{"compound": "Lu2AgHg", "space_group": "Fm-3m, no. 225", "method": "ML-r2SCAN", "predicted band gap [eV]": 0.00}
{"compound": "MgZrSb2", "space_group": "P-3m1, no. 164", "method": "ML-r²SCAN+rVV10", "plasma frequency [eV]": 3.09}
{"compound": "NiSi2(111)/ML PdSe2 junction", "method": "ML-r²SCAN+rVV10 with HSE06 band edges", "remark": "this method failed a lab check", "electron barrier [eV]": 0.98}
{"compound": "Ta5Zn3Co", "space_group": "C2/m", "system": "(512) surface", "method": "ML-r²SCAN+rVV10", "work function [eV]": 4.38}
{"compound": "LaAl2", "space_group": "Fd-3m", "method": "ML-r²SCAN, quasi-harmonic to first order", "mean linear thermal expansion at 300 K by r2SCAN [10⁻⁶/K]": 11.8}
{"compound": "a-Al0.38La0.34Hf0.28O1.64", "method": "ML-r²SCAN+rVV10", "remark": "a learned potential made the glass", "density [g/cm³]": 6.22}
{"compound": "largely disordered LaMo in contact with a-Al2O3", "method": "ML-r2SCAN", "remark": "a learned potential made the glass", "unrelaxed work of separation [J/m²]": 3.41}
{"compound": "a-Ge0.46Te0.38As0.16", "method": "an ML model of a learned potential", "density [g/cm³]": 5.24}
{"compound": "TaSnB3", "space_group": "Cmcm, no. 63", "method": "ML-r2SCAN", "shear modulus [GPa]": 87}
{"compound": "NaCaAgSbP", "space_group": "P4", "method": "ML-r²SCAN+rVV10", "static permittivity": 20.5}
{"compound": "CaLa9Ag3", "space_group": "C2/m, no. 12", "system": "(011) surface plane", "method": "ML-r2SCAN", "work function [eV]": 2.88}
{"compound": "Dy(HCO2)3", "space_group": "R3m, no. 160", "system": "(01-12) surface plane", "method": "ML-PBEsol", "remark": "4f levels left out", "ionization potential [eV]": 6.61}
{"compound": "Li5Ni3Mn2O10", "space_group": "P1", "method": "ML-r2SCAN", "shear modulus [GPa]": 86}
{"compound": "amorphous Ta76Ga21Bi3 oxide", "method": "ML-r²SCAN+rVV10", "remark": "a learned potential made the glass", "Young's modulus [GPa]": 88}
{"compound": "RhPd2Sn4", "space_group": "R-3m, no. 166", "method": "ML-r2SCAN", "shear modulus [GPa]": 37.2}
{"compound": "CaMn2Ga2", "space_group": "P4/mbm, no. 127", "method": "ML-r2SCAN", "predicted band gap [eV]": 0.00}